Surrogate-model predictions

bixbyite In2O3 (Ia-3), Na on In's site next to interstitial Cl by estimated HSE06 => fixed-charge binding energy (q = -1) 1.48 eV
bulk 2H-WS2, As on S's site next to Sn on W's site by ML-HSE06 => complex binding energy, As_S(0) + Sn_W(0) → As_S–Sn_W(0) 0.25 eV
polar orthorhombic HfO2, Zr_Hf-Na_i complex by estimated HSE06 => neutral binding energy 0.41 eV
cubic BN, first-neighbour pair formed by Hf on the B sublattice and Sn on the B sublattice by ML-predicted HSE06 => association energy for Hf_B(0) + Sn_B(-1) → Hf_B–Sn_B(-1) 1.57 eV